At the ML-r2SCAN+U level, Cu2O8SrV2 [I41cd, tetragonal] shows a CBM effective mass of 13.7 m0.
According to ML-r2SCAN, without spin-orbit coupling, over all directions, Ca2SiS4 (calcium thiosilicate) [P21/m, monoclinic] has a CBM effective mass of 0.82 m0.
According to ML-r2SCAN+rVV10, F7PSi [C2/m, monoclinic] has a CBM effective mass of 2.43 m0.
At the ML-r2SCAN level, F8NaYZn2 [I422, tetragonal] shows a CBM effective mass of 0.58 m0.
According to ML-r2SCAN+U+rVV10, Y2OBr7 [Pc] has a CBM effective mass of 12.1 m0.
According to ML-r2SCAN+rVV10, B15C19FeNO3 [P-1, triclinic] has a CBM effective mass of 2.62 m0.
According to ML-r2SCAN+rVV10, C12H16B2CaO6 [P-1, triclinic] has a CBM effective mass of 6.6 m0.
According to ML-r2SCAN+rVV10, Br2ClCsSr [Cmcm, orthorhombic] has a CBM effective mass of 0.45 m0.
According to ML-r2SCAN+rVV10, Br3Cd2Cl4Na3 [Immm, orthorhombic] has a CBM effective mass of 0.42 m0.
According to ML-r2SCAN, C2N6NaReTh [Fddd, orthorhombic] has a CBM effective mass of 1.78 m0.
At the ML-r2SCAN+rVV10 level, La2O4SeSi [P-3m1, trigonal] shows a CBM effective mass of 2.22 m0.
At the ML-r2SCAN+U level, KAg2F3 [Cmc21] shows a CBM effective mass of 0.61 m0.
According to ML-r2SCAN, Ho2TeS2 [Immm] has a CBM effective mass of 0.49 m0.
At the ML-r2SCAN+rVV10 level, BGa2GeS3 [P-1, triclinic] shows a CBM effective mass of 0.44 m0.
At the ML-r2SCAN+rVV10 level, CaSn3Te4 [I4132] shows a CBM effective mass of 0.232 m0.
At the ML-r2SCAN+U level, CO13P3Ta [Cc, monoclinic] shows a CBM effective mass of 7.7 m0.